# Approximate values from a learned model for materials that may not exist

Task: estimate the ML-r2SCAN meta-GGA result for Mg3Ga12Al (P4/mmm, tetragonal).
Answer: predicted band gap 0.00 eV